Within ML-r²SCAN+U, Ga3FeO6 in Cmc21 (at 300 K) is found to have an isotopically pure lattice thermal conductivity of 6.2 W/(m K).
Cs2Tl2PdSn2Te9 in P42/mcm was studied in ML-r²SCAN+rVV10, where its mean lattice thermal conductivity with one isotope of each element at 300 K by the Boltzmann equation in r2SCAN equals 0.305 W/(m K).
Within ML-r²SCAN, Sr3Pt2ZrO9 in P6_3/mmc, No. 194 (at 300 K) is found to have an isotopically pure lattice thermal conductivity of 2.60 W/(m K).
GeRu2O6 in Pbcn, No. 60 was studied in ML-r²SCAN, where its mean lattice thermal conductivity with one isotope of each element at 300 K by the Boltzmann equation in r2SCAN equals 19.3 W/(m K).
Within ML-r²SCAN, Ni3Ga4O9 in P-1, No. 2 is found to have a mean lattice thermal conductivity with one isotope of each element at 300 K by the Boltzmann equation in r2SCAN of 12.7 W/(m K).
AgScCr2O7 in C2 (at 300 K) was studied in ML-r²SCAN+U, where its isotopically pure lattice thermal conductivity equals 1.54 W/(m K).
Within ML-r²SCAN, KVO2(SeO4) in P2_12_12_1, No. 19 (at 300 K) is found to have an isotopically pure lattice thermal conductivity of 0.96 W/(m K).
Na2Si4O9 in P-1, No. 2 (temperature: 300) was studied in ML-r²SCAN+rVV10, where its mean lattice thermal conductivity with one isotope of each element at 300 K by the Boltzmann equation in r2SCAN equals 1.92 W/(m K).
Gd3FeO6 in Cmc2_1, No. 36 (at 300 K) was studied in ML-r²SCAN+U, where its isotopically pure lattice thermal conductivity equals 4.7 W/(m K).
Within ML-r²SCAN+rVV10, MgGaAlSSe3 in P1, No. 1 (at 300 K) is found to have an isotopically pure lattice thermal conductivity of 8.4 W/(m K).
W2O3(PO4)2 in Pnma, No. 62 (at 300 K) was studied in ML-r²SCAN, where its isotopically pure lattice thermal conductivity equals 2.89 W/(m K).
Within ML-r²SCAN, CaCN2 in P-6m2, No. 187 (temperature: 300) is found to have a mean lattice thermal conductivity with one isotope of each element at 300 K by the Boltzmann equation in r2SCAN of 10.2 W/(m K).
Within ML-r²SCAN, Ca7Si2SnS3O22 in P-42m, No. 111 is found to have a mean lattice thermal conductivity with one isotope of each element at 300 K by the Boltzmann equation in r2SCAN of 1.66 W/(m K).
Within ML-r²SCAN, KScAlSbO6 in P2_1, No. 4 is found to have a mean lattice thermal conductivity with one isotope of each element at 300 K by the Boltzmann equation in r2SCAN of 6.0 W/(m K).
Within ML-r²SCAN, KAuNpS3 in Cmcm (at 300 K) is found to have an isotopically pure lattice thermal conductivity of 1.78 W/(m K).
Cs6TiAg2Se6 in Pmn2_1, No. 31 (at 300 K) was studied in ML-r²SCAN+rVV10, where its isotopically pure lattice thermal conductivity equals 0.254 W/(m K).